Crystal  Space group  System  Theory  Result
yttrium cobalt aluminum sulfide Y3CoAlS7  P63, #173  T = 300 K  ML-r²SCAN+rVV10  lattice thermal conductivity κ_pure of isotopically pure material 1.54 W m-1 K-1
BaSbO(BO3)  P4/mmm, #123  T = 300 K  ML-r2SCAN  lattice thermal conductivity κ_pure of isotopically pure material 2.31 W m-1 K-1
ordered Sr0.25Ca0.75O  Cmmm, #65  T = 300 K  ML-r2SCAN  lattice thermal conductivity κ_pure of isotopically pure material 10.3 W m-1 K-1
strontium mercury arsenide SrHg3As16  P1, #1  temperature: 300  ML-r2SCAN  directionally averaged lattice thermal conductivity κl at 300 K for a monoisotopic composition (Peierls–Boltzmann equation, r2SCAN) 0.41 W m-1 K-1
barium calcium phosphide Ba2Ca2P3  P63, #173  -  ML-r²SCAN+rVV10  directionally averaged lattice thermal conductivity κl at 300 K for a monoisotopic composition (Peierls–Boltzmann equation, r2SCAN) 1.60 W m-1 K-1
magnesium rhodium oxide Mg3Rh2O6  R-3c, #167  T = 300 K  ML-r2SCAN  lattice thermal conductivity κ_pure of isotopically pure material 12.8 W m-1 K-1
TaI2Cl2  Immm, #71  -  ML-r²SCAN+rVV10  directionally averaged lattice thermal conductivity κl at 300 K for a monoisotopic composition (Peierls–Boltzmann equation, r2SCAN) 2.31 W m-1 K-1
VBiSe3O  Cc, #9  T = 300 K  ML-r²SCAN+rVV10  lattice thermal conductivity κ_pure of isotopically pure material 1.36 W m-1 K-1
MgN2O4  P21/c, #14  -  ML-r2SCAN  directionally averaged lattice thermal conductivity κl at 300 K for a monoisotopic composition (Peierls–Boltzmann equation, r2SCAN) 5.1 W m-1 K-1
Mg2SeS  R3m  -  ML-r²SCAN+rVV10  directionally averaged lattice thermal conductivity κl at 300 K for a monoisotopic composition (Peierls–Boltzmann equation, r2SCAN) 20.5 W m-1 K-1
LaScCu4Se2S3  C2/c, #15  temperature: 300  ML-r²SCAN+rVV10  directionally averaged lattice thermal conductivity κl at 300 K for a monoisotopic composition (Peierls–Boltzmann equation, r2SCAN) 1.08 W m-1 K-1
lanthanum iron sulfide LaFeS3  P21/c, #14  -  ML-r²SCAN+rVV10  directionally averaged lattice thermal conductivity κl at 300 K for a monoisotopic composition (Peierls–Boltzmann equation, r2SCAN) 1.58 W m-1 K-1
CsK2Gd3Se6  Cc  at 300 K  ML-r²SCAN+rVV10  lattice thermal conductivity κ_pure of isotopically pure material 1.63 W m-1 K-1
KNaGdNbO5  P4/nmm, #129  T = 300 K  ML-r2SCAN  lattice thermal conductivity κ_pure of isotopically pure material 2.55 W m-1 K-1
Cs3RbMo4O8  P-1  temperature: 300  ML-r2SCAN  directionally averaged lattice thermal conductivity κl at 300 K for a monoisotopic composition (Peierls–Boltzmann equation, r2SCAN) 1.73 W m-1 K-1
potassium copper niobium selenide K2CuNbSe4  Fddd, #70  temperature: 300  ML-r²SCAN+rVV10  directionally averaged lattice thermal conductivity κl at 300 K for a monoisotopic composition (Peierls–Boltzmann equation, r2SCAN) 0.69 W m-1 K-1
NbCd3Sb2Ru3O18  P21/c  at 300 K  ML-r2SCAN  lattice thermal conductivity κ_pure of isotopically pure material 4.3 W m-1 K-1
strontium bismuth chromium oxide Sr2BiCrO6  Fm-3m, #225  T = 300 K  ML-r²SCAN+U  lattice thermal conductivity κ_pure of isotopically pure material 3.3 W m-1 K-1
ordered Sr0.75Ca0.25Zr0.25Ti0.75N2  Pna21, #33  -  ML-r2SCAN  directionally averaged lattice thermal conductivity κl at 300 K for a monoisotopic composition (Peierls–Boltzmann equation, r2SCAN) 2.80 W m-1 K-1
lithium neodymium titanium oxide LiNdTiO4  P4/nmm, #129  T = 300 K  ML-r2SCAN  lattice thermal conductivity κ_pure of isotopically pure material 6.1 W m-1 K-1
Ca2CdP2  Cmc21  -  ML-r²SCAN+rVV10  directionally averaged lattice thermal conductivity κl at 300 K for a monoisotopic composition (Peierls–Boltzmann equation, r2SCAN) 2.67 W m-1 K-1
ordered Cd0.5Zn0.5Sb  P21/c, #14  temperature: 300  ML-r²SCAN+rVV10  directionally averaged lattice thermal conductivity κl at 300 K for a monoisotopic composition (Peierls–Boltzmann equation, r2SCAN) 1.14 W m-1 K-1
SrHo2S4  P21/m  -  ML-r2SCAN  directionally averaged lattice thermal conductivity κl at 300 K for a monoisotopic composition (Peierls–Boltzmann equation, r2SCAN) 3.02 W m-1 K-1
V2In3FeSn2F17  C2, #5  T = 300 K  ML-r²SCAN+U+rVV10  lattice thermal conductivity κ_pure of isotopically pure material 0.62 W m-1 K-1
Sr2MnSi2S7  P-421m, #113  T = 300 K  ML-r²SCAN+U  lattice thermal conductivity κ_pure of isotopically pure material 1.17 W m-1 K-1
strontium nickel manganese oxide SrNi3Mn4O12  Im-3, #204  T = 300 K  ML-r²SCAN+U  lattice thermal conductivity κ_pure of isotopically pure material 17.1 W m-1 K-1
beryllium oxide BeO  P63mc, #186  temperature: 300  ML-r²SCAN+rVV10  directionally averaged lattice thermal conductivity κl at 300 K for a monoisotopic composition (Peierls–Boltzmann equation, r2SCAN) 296 W m-1 K-1
barium gallium oxide BaGa3O6  C2/m, #12  T = 300 K  ML-r²SCAN+U  lattice thermal conductivity κ_pure of isotopically pure material 4.5 W m-1 K-1
Ba3Al2Bi4 intermetallic  C2/c, #15  temperature: 300  ML-r2SCAN  directionally averaged lattice thermal conductivity κl at 300 K for a monoisotopic composition (Peierls–Boltzmann equation, r2SCAN) 0.83 W m-1 K-1
ZrCd2AgBSe8  C2/m, #12  temperature: 300  ML-r2SCAN  directionally averaged lattice thermal conductivity κl at 300 K for a monoisotopic composition (Peierls–Boltzmann equation, r2SCAN) 0.57 W m-1 K-1
AgGaAl4S8  F-43m  -  ML-r²SCAN+rVV10  directionally averaged lattice thermal conductivity κl at 300 K for a monoisotopic composition (Peierls–Boltzmann equation, r2SCAN) 4.0 W m-1 K-1
AgH7C5O2  R3c  at 300 K  ML-r2SCAN  lattice thermal conductivity κ_pure of isotopically pure material 1.07 W m-1 K-1